crystal  symmetry  case  method  remark  result
YCuSe$_2$  C2/m, No. 12  V$_{Se}$, in the growth that favours it most  ML-r2SCAN with HSE06 band edges  further charges may be stable  formation energy with the Fermi level at midgap 3.28 eV
magnesium telluride  P6$_3$/mmc, No. 194  N$_{Te}$, in the growth that favours it most  ML-r2SCAN+rVV10 with HSE06 band edges  further charges may be stable  formation energy with the Fermi level at midgap 2.13 eV
K2Pb(SO4)2  R-3m  N on O's site, in the growth that favours it most  ML-r2SCAN with HSE06 band edges  further charges may be stable  formation energy with the Fermi level at midgap 2.82 eV
CdAlSbS  R3m, No. 160  As$_{S}$, in the growth that favours it most  ML-r2SCAN+rVV10 with HSE06 band edges  further charges may be stable  formation energy with the Fermi level at midgap 0.49 eV
CdTe  F-43m  interstitial Br  an ML model of the study of a defect (r2SCAN, against HSE06's band edges)  further charges may be stable  mid-gap defect formation energy in the most favourable chemical-potential limit 1.89 eV
Tb$_3$CuSiSe$_7$  P6$_3$, No. 173  As$_{Se}$, in the growth that favours it most  ML-r2SCAN with HSE06 band edges  further charges may be stable  formation energy with the Fermi level at midgap 0.85 eV
alpha-magnesium sulphate  -  Co$_{Mg}$, in the growth that favours it most  ML-r2SCAN with HSE06 band edges  further charges may be stable  formation energy with the Fermi level at midgap 0.20 eV
lanthanum yttrium oxide  Imma, No. 74  La$_{i}$, in the growth that favours it most  ML-r2SCAN with HSE06 band edges  further charges may be stable  formation energy with the Fermi level at midgap 1.37 eV
ordered inverse spinel zinc orthotitanate  -  Fe$_{Ti}$, in the growth that favours it most  ML-r2SCAN with HSE06 band edges  further charges may be stable  formation energy with the Fermi level at midgap 0.57 eV
calcium selenate  Imma, No. 74  V$_{Se}$, in the growth that favours it most  ML-r2SCAN with HSE06 band edges  further charges may be stable  formation energy with the Fermi level at midgap 5.52 eV
CaGeN$_2$  Pna2$_1$, No. 33  V$_{Ge}$, in the growth that favours it most  ML-r2SCAN with HSE06 band edges  further charges may be stable  formation energy with the Fermi level at midgap 5.97 eV
titania  Pbcn, No. 60  Ta$_{Ti}$, in the growth that favours it most  ML-r2SCAN with HSE06 band edges  further charges may be stable  formation energy with the Fermi level at midgap -1.13 eV
B4As3P  Pmn21  interstitial C  an ML model of the study of a defect (r2SCAN, against HSE06's band edges)  further charges may be stable  mid-gap defect formation energy in the most favourable chemical-potential limit 5.29 eV
AgCd$_2$GaS$_4$  I-42m, No. 121  V$_{Ag}$, in the growth that favours it most  ML-r2SCAN+rVV10 with HSE06 band edges  further charges may be stable  formation energy with the Fermi level at midgap 0.48 eV
alumotantite (aluminium tantalate)  -  Ti$_{Ta}$, in the growth that favours it most  ML-r2SCAN with HSE06 band edges  further charges may be stable  formation energy with the Fermi level at midgap 0.43 eV
LaOH  Pnma  N on O's site, in the growth that favours it most  ML-r2SCAN with HSE06 band edges  further charges may be stable  formation energy with the Fermi level at midgap 1.08 eV
BeBaSe$_2$  Pm, No. 6  In$_{Be}$, in the growth that favours it most  ML-r2SCAN+rVV10 with HSE06 band edges  further charges may be stable  formation energy with the Fermi level at midgap 0.71 eV
SiAs$_4$Se$_8$  F-43m, No. 216  Ni$_{As}$, in the growth that favours it most  ML-r2SCAN+rVV10 with HSE06 band edges  further charges may be stable  formation energy with the Fermi level at midgap 0.72 eV
Ba$_2$LaTaO$_6$  P2$_1$/c, No. 14  In$_{Ta}$, in the growth that favours it most  ML-r2SCAN with HSE06 band edges  further charges may be stable  formation energy with the Fermi level at midgap -0.57 eV
Ga$_2$Cu$_2$HgRuSe$_5$  Cmcm, No. 63  Se$_{Hg}$, in the growth that favours it most  ML-r2SCAN+rVV10 with HSE06 band edges  further charges may be stable  formation energy with the Fermi level at midgap 1.27 eV
defect chalcopyrite zinc indium selenide  -  Zn$_{In}$, in the growth that favours it most  ML-r2SCAN with HSE06 band edges  further charges may be stable  formation energy with the Fermi level at midgap 0.48 eV
Sr$_2$GaGeN  P2$_1$/m, No. 11  Sb$_{Ge}$, in the growth that favours it most  ML-r2SCAN with HSE06 band edges  further charges may be stable  formation energy with the Fermi level at midgap 0.51 eV
SrS  Fm-3m  interstitial H, in the growth that favours it most  ML-r2SCAN+rVV10 with HSE06 band edges  further charges may be stable  formation energy with the Fermi level at midgap 1.80 eV
germanium(IV) sulfide  I4$_1$/acd, No. 142  H$_{i}$, in the growth that favours it most  ML-r2SCAN+rVV10 with HSE06 band edges  further charges may be stable  formation energy with the Fermi level at midgap 1.32 eV
lanthanum trifluoride  Pnma, No. 62  La$_{i}$, in the growth that favours it most  ML-r2SCAN with HSE06 band edges  further charges may be stable  formation energy with the Fermi level at midgap -0.98 eV
niobium(V) oxide  C2/c, No. 15  Hf$_{Nb}$, in the growth that favours it most  ML-r2SCAN with HSE06 band edges  further charges may be stable  formation energy with the Fermi level at midgap 0.15 eV
lutetium niobate  C2/c, No. 15  Ti$_{Nb}$, in the growth that favours it most  ML-r2SCAN with HSE06 band edges  further charges may be stable  formation energy with the Fermi level at midgap -0.51 eV
MnGa$_2$SeS$_3$  P1, No. 1  H$_{i}$  an ML model of the study of a defect (r2SCAN+rVV10, against HSE06's band edges)  further charges may be stable  mid-gap defect formation energy in the most favourable chemical-potential limit 1.59 eV
Ba8Ag4TeAs2Se12  P3m1  Se vacancy, in the growth that favours it most  ML-r2SCAN+rVV10 with HSE06 band edges  further charges may be stable  formation energy with the Fermi level at midgap 1.67 eV
zinc(II) oxide  I4/mmm, No. 139  C$_{O}$, in the growth that favours it most  ML-r2SCAN with HSE06 band edges  further charges may be stable  formation energy with the Fermi level at midgap 4.10 eV
Cd$_2$SnTe$_3$  R3m, No. 160  F$_{Te}$, in the growth that favours it most  ML-r2SCAN with HSE06 band edges  further charges may be stable  formation energy with the Fermi level at midgap 1.24 eV